Estimates, from a fitted model

Columns: ML-estimated energy gap [electronvolts]; ML-estimated tensile modulus [GPa]
AsS0.9O0.1 | 2.2 19.1
Ca1.92Sr0.08CrTaO6 | 2.9 254
GeAs2O16N6I2 (P-1, no. 2) | 3.2 29.3
LiCa(NO2)3 | 3.4 41.2
Cu0.22Al1.78Se1.9 | 2.0 63
LiTeH9C2N (P21/c, no. 14) | 3.3 16.8
TlBiAs4S8 | 1.6 36.5
KZn4Ga5Se12 | 2.4 54
Rb2BaNb2Te11 | 0.8 27.3
Na2Hg3Pb2S8 | 1.9 35.4
Cs0.8Rb0.2GaO2 | 4.8 74
CsAg2SeS6 | 2.3 26.5
keutschite (Cu2AgAsS4) | 1.4 64
RbLuZnS3 | 3.3 54
Tl2ZnSn0.66Al0.34Se4 (I-42m, no. 121) | 1.4 35.9
Rb3Fe6ClO10 | 1.9 75